Machine-learning estimates, not calculations

We ran surrogate r²SCAN+rVV10 on a film of ScPt(111) (Pm3̄m) on K₂MgH₄(001) (I4/mmm) (remark: this method failed a lab check: work of separation) and found that its work of separation is 0.88 J/m².